ML estimates for real and hypothetical materials (not simulated directly)

Compound	Symmetry	System	Functional	Result
LaY7Sb8Te24	R3m	-	ML-r2SCAN+rVV10	directionally averaged lattice thermal conductivity κl at 300 K for a monoisotopic composition (Peierls–Boltzmann equation, r2SCAN) 1.19 W/(m·K)
monoclinic Sc3LaS6	P21/m, no. 11	at a temperature of 300 K	ML-r²SCAN	lattice thermal conductivity without isotope scattering 3.16 W/(m·K)
monoclinic BiSi2Se6	P21, no. 4	temperature: 300	ML-r²SCAN	directionally averaged lattice thermal conductivity κl at 300 K for a monoisotopic composition (Peierls–Boltzmann equation, r2SCAN) 0.65 W/(m·K)
monoclinic DyB5O9	P21/c, no. 14	at a temperature of 300 K	ML-r²SCAN	lattice thermal conductivity without isotope scattering 3.3 W/(m·K)
NaMo(PO4)F	C2/c	at 300 K	ML-r²SCAN	lattice thermal conductivity without isotope scattering 2.10 W/(m·K)
TiNb2O7	P1	at 300 K	ML-r²SCAN	lattice thermal conductivity without isotope scattering 4.3 W/(m·K)
monoclinic Al4Sc2Si3O15	C2/m, no. 12	-	ML-r²SCAN	directionally averaged lattice thermal conductivity κl at 300 K for a monoisotopic composition (Peierls–Boltzmann equation, r2SCAN) 14.0 W/(m·K)
Ge2SiSe6	C2/c	-	ML-r2SCAN+rVV10	directionally averaged lattice thermal conductivity κl at 300 K for a monoisotopic composition (Peierls–Boltzmann equation, r2SCAN) 1.01 W/(m·K)